Every entry in this file is a machine-learned estimate of what the listed functional would return, not a calculated or measured result. Some random noise has been added.

Going by ML-predicted HSE06, the pair binding strength (energy by which the neutral pair lies below its separate neutral constituents) for a single Li interstitial as a nearest neighbour of the W interstitial in β-Ga2O3 should be -0.43 eV.
The ML-predicted HSE06 data give the binding energy for Zr on a host lattice site as a nearest neighbour of Na on the C sublattice in C (remark: all defects neutral) as about 4.8 eV.
The pair binding energy (neutral charge states, negative if unbound) obtained with ML-predicted HSE06 for a complex of an extra vanadium atom between lattice sites and a single Bi atom replacing Sb at nearest-neighbour separation in zinc-blende GaSb is about 0.7 eV.
The ML-predicted HSE06 number for the pair binding energy (neutral charge states, negative if unbound) of the first-neighbour pair formed by one vanadium atom in an interstitial position and a single Co interstitial in SnO (P4/nmm) is 0.87 eV.
Modelling the 1NN complex of the Ru interstitial with the F-on-O substitution in hexagonal La2O3 with ML-predicted HSE06, one finds that the pair binding energy (energy of the isolated neutral defects minus that of the neutral pair) is about 0.7 eV.
Using ML-predicted HSE06, we find that the pair binding energy (neutral charge states, negative if unbound) for the nearest-neighbour configuration of Sb at a site normally held by Zn and Nb substituting for In in crystalline InGaZnO4, with Ga and Zn ordered in rows is -0.2 eV.
Using ML-predicted HSE06, we find that the pairwise binding energy for an extra Zn atom between lattice sites and La occupying one Al site in adjacent positions in the θ-Al2O3 lattice (remark: all defects neutral) is about 0.39 eV.
ML-predicted HSE06 | a vacant Se site and a single Cd atom replacing Zn side by side in zinc-blende ZnSe (remark: all defects neutral) | pairwise binding energy | 1.5 eV
Entry for a defect pair in zircon, ZrSiO4 with an extra B atom between lattice sites next to one Nb atom in an interstitial position: ML-predicted HSE06 neutral-state binding energy = 1.2 eV.
With the ML-predicted HSE06 functional, the binding energy (separated minus paired, all defects neutral) for an interstitial Zn atom and Mn occupying one Mg site side by side in MgO (Fm-3m) works out to about 3.1 eV.
Checked the ML-predicted HSE06 pair binding energy (energy of the isolated neutral defects minus that of the neutral pair) for the nearest-neighbour pair of Bi occupying one O site and an interstitial Nb atom in fluorite CeO2 and got 1.4 eV.
In the ML-predicted HSE06 description of the nearest-neighbour configuration of N occupying one As site and an interstitial W atom in zinc-blende AlAs, the binding energy (cost of moving the two defects far apart, all species neutral) is -0.1 eV.
The table lists the ML-predicted HSE06 pair binding energy (neutral charge states, negative if unbound) for the Na_i defect directly beside the Sr-on-In substitution in InGaZnO4 as 3.3 eV.
ML-predicted HSE06 puts the binding energy (cost of moving the two defects far apart, all species neutral) for interstitial Nb and a single Re atom replacing Si in adjacent positions in the 4H-SiC lattice at 3.4 eV.
